At the ML-r²SCAN level, tetragonal Ba3Cd2O7 in I4/mmm shows an estimated bandgap energy of 0.00 eV.

At the ML-r²SCAN level, SbAsTe3 in R3m shows an estimated bandgap energy of 0.38 eV.

According to ML-r²SCAN, amorphous Ni67Si25Hf8 oxynitride with 47% N (remark: a learned potential made the glass) has a low-frequency dielectric constant of 13.2.

According to ML-r2SCAN with hybrid band edges, amorphous Ca0.8La0.2O2.5 on GaN (remark: a learned potential made the glass; this method failed a lab check) has an electron injection barrier of 1.96 eV.

At the ML-r²SCAN level, tetragonal Sr2AgCuS2F2 in P-4m2 shows an electron effective mass m* of 0.38 m_e.

According to ML-r²SCAN, Ta3SO8 in P63mc (at 300 K) has an isotopically pure κph of 3.5 W m-1 K-1.

According to ML-r2SCAN+rVV10, ZnBiAlOx glass (Zn:Bi:Al = 74:20:6) (remark: a learned potential made the glass) has a ρ of 6.37 g cm⁻³.

At the ML-r²SCAN level, Ge–Te–Se glass (56 at.% Ge, 18 at.% Te and 26 at.% Se) (remark: a learned potential made the glass) shows a low-frequency dielectric constant of 25.1.

At the ML-r²SCAN level, triclinic Ca4MgB2Si3O14 in P1 shows a low-frequency dielectric constant of 9.6.

According to ML-r2SCAN+rVV10, 1L GaTe in contact with As (01-12) has an unrelaxed work of separation W_sep of 0.28 J/m2.

At the ML-r²SCAN level, tetragonal BeAlZnGe3 in P4/mmm shows a formation energy from the elements of 0.22 eV atom⁻¹.

At the ML-r²SCAN level, a (010) slab of monoclinic Ta5VRu2Pt in P2/c shows a surface energy γ of 2.61 J/m2.

According to ML-r²SCAN, IrTe2 on N-terminated diamond(001) has a γ_int of 3.79 J/m2.

At the ML-r²SCAN level, Na2AuRhF8 in Pmn21 shows an effective mass of holes of 17.6 m_e.

At the ML-r²SCAN level, gallium in gold at 400 K shows a free energy of grain boundary segregation of -0.29 eV.

According to ML-HSE, tetragonal SnGeTaO6 in P4_2nm has an electronic dielectric constant of 4.81.